- amorphous In59Mg22Sn13Si6 oxide: ML-r²SCAN+rVV10 (remark: a learned potential made the glass) formation energy per atom -2.06 eV per atom
- amorphous Si73Ca27 oxynitride with 70% N: ML-r²SCAN+rVV10 (remark: a learned potential made the glass) formation energy per atom -1.76 eV per atom
- melt-quenched amorphous Se50Sb26Te24: ML-r²SCAN+rVV10 (remark: a learned potential made the glass) formation energy per atom -0.07 eV per atom
- amorphous C56Co35H9 at 2.944 g/cm³: ML-r²SCAN+rVV10 (remark: a learned potential made the glass) formation energy per atom 0.46 eV per atom
- amorphous Si64Ti21K15 oxide: ML-r²SCAN+rVV10 (remark: a learned potential made the glass) formation energy per atom -3.01 eV per atom
- melt-quenched amorphous Se53Te42Si5: ML-r²SCAN+rVV10 (remark: a learned potential made the glass) formation energy per atom 0.03 eV per atom
- melt-quenched amorphous ZrO2-SrO-SiO2 (molar ratio 62:26:12): ML-r²SCAN+rVV10 (remark: a learned potential made the glass) formation energy per atom -3.52 eV per atom
- melt-quenched amorphous Al2O3-SiO2-TiO2 (molar ratio 37:39.7:23.3): ML-r²SCAN+rVV10 (remark: a learned potential made the glass) formation energy per atom -3.13 eV per atom
- melt-quenched amorphous Ta2O5-Al2O3-ZrO2-SiO2 (molar ratio 33.3:29.3:29.3:8.1): ML-r²SCAN+rVV10 (remark: a learned potential made the glass) formation energy per atom -3.19 eV per atom
- a-Co61B25Fe14: ML-DFT (r2SCAN) (remark: a learned potential made the glass) formation energy per atom 0.00 eV per atom
- melt-quenched amorphous Te61Nb21Sb9S9: ML-r²SCAN+rVV10 (remark: a learned potential made the glass) formation energy per atom -0.24 eV per atom
- melt-quenched amorphous Ga2O3/In2O3-doped ZnO (14 mol% Ga2O3 and 2.9 mol% In2O3): ML-r²SCAN+rVV10 (remark: a learned potential made the glass) formation energy per atom -1.68 eV per atom
- amorphous Si90Al6Y4 oxynitride with 10% N: ML-r²SCAN+rVV10 (remark: a learned potential made the glass) formation energy per atom -2.78 eV per atom
- amorphous Si49Sb29Se22: ML-r²SCAN+rVV10 (remark: a learned potential made the glass) formation energy per atom 0.03 eV per atom
- melt-quenched amorphous SiO2-ZrO2-B2O3 (molar ratio 65.6:23.3:11.1): ML-r²SCAN+rVV10 (remark: a learned potential made the glass) formation energy per atom -3.01 eV per atom
- melt-quenched amorphous TiO2-Nb2O5 (molar ratio 88.3:11.7): ML-r²SCAN+rVV10 (remark: a learned potential made the glass) formation energy per atom -3.19 eV per atom
- melt-quenched amorphous La2O3-Ta2O5 (molar ratio 74:26): ML-r²SCAN+rVV10 (remark: a learned potential made the glass) formation energy per atom -3.60 eV per atom
- amorphous Fe60B36C4: ML-DFT (r2SCAN) (remark: a learned potential made the glass) formation energy per atom 0.01 eV per atom
- melt-quenched amorphous Al0.4Ca0.31B0.16Sn0.13O1.31N0.07: ML-r²SCAN+rVV10 (remark: a learned potential made the glass) formation energy per atom -2.83 eV per atom
- melt-quenched amorphous Nb0.48Ti0.38Te0.07Si0.07O1.92N0.21: ML-r²SCAN+rVV10 (remark: a learned potential made the glass) formation energy per atom -2.76 eV per atom
- melt-quenched amorphous Zr0.85Mg0.09Sr0.06O1.69N0.11: ML-r²SCAN+rVV10 (remark: a learned potential made the glass) formation energy per atom -3.47 eV per atom
- a-Zr53Ti43B4: ML-DFT (r2SCAN) (remark: a learned potential made the glass) formation energy per atom 0.11 eV per atom
- amorphous Si83Te17 oxynitride with 85% N: ML-r²SCAN+rVV10 (remark: a learned potential made the glass) formation energy per atom -1.12 eV per atom
- melt-quenched amorphous Zn46Se29Sb15Te10: ML-r²SCAN+rVV10 (remark: a learned potential made the glass) formation energy per atom -0.44 eV per atom